Estimates from a network trained on simulations for materials that may not exist

With ML-GW (G0W0@r2SCAN), we obtain for ordered AlAs0.25P0.75 (P-43m) a predicted band gap of 2.44 eV.
With ML-r2SCAN+rVV10, we obtain for the Os(0001)–C-terminated W2C(110) (ζ-Fe2N type) interface (remark: this method failed a lab check) a work of separation of 4.15 J/m².
Calculations on Na in Ru at 550 K with ML-DFT (r2SCAN) yield a free energy of segregation to grain boundaries of -0.95 eV.
With ML-r2SCAN+rVV10, we obtain for Cs3Ge2C22Br11F16 (P-1) a hole mass of 5.2 m_e.
With ML-DFT (r2SCAN), we obtain for Cs2SrOsO6 (Fm-3m) a hole mass of 4.1 m_e.
With ML-DFT (r2SCAN), we obtain for a-Al43.6O38.3N18 (remark: a learned potential made the glass) a predicted gap with tail states of 2.98 eV.
Calculations on strontium hydride bromide (P4/nmm) with ML-r2SCAN and r2SCAN+rVV10 yield a static dielectric constant of 8.3.
Calculations on the (11-20) face of Ru4Cd2N (P-3m1) with ML-DFT (r2SCAN) yield a work function of 4.38 eV.
Calculations on a substitutional O impurity at the P site (O(P)) in MgSiAsP (Cc) with ML-r2SCAN with HSE06 band edges (remark: further charges may be stable) yield a transition level above valence band (0/-1) of 1.29 eV.
With ML-r2SCAN+rVV10 with HSE06 band edges, we obtain for Ni on In's site in In2AsP (P-4m2) (remark: further charges may be stable) a transition level above valence band (0/-1) of 0.42 eV.
Calculations on the (10-2) face of Fe4P2Se3N12O7 (P2_1/c) with ML-r2SCAN+U+rVV10 yield an ionization energy of 5.90 eV.
With ML-r2SCAN+rVV10 with HSE06 band edges, we obtain for Sb vacancy in GaAlSb2 (R3m) (remark: further charges may be stable) a transition level above valence band (0/-1) of 0.38 eV.
Calculations on V on Ag's site in Ag3VO4 (R-3) (in the growth that favours it most) with ML-r2SCAN with HSE06 band edges (remark: further charges may be stable) yield a formation energy with Fermi level in mid gap of 3.30 eV.
Calculations on a-B0.635C0.365:H (4 at.% H, 2.696 g/cc) with ML-r2SCAN+rVV10 (remark: a learned potential made the glass) yield a formation energy of 0.33 eV/atom.
Calculations on interstitial O (O(i)) in W3ZnK4O12 (P-1) with ML-hybrid DFT (HSE06) (remark: further charges may be stable) yield a transition level above valence band (+1/0) of 0.95 eV.
With ML-DFT (r2SCAN), we obtain for molybdenum containing dissolved nickel at 850 kelvin a free energy of segregation to grain boundaries of -1.19 eV.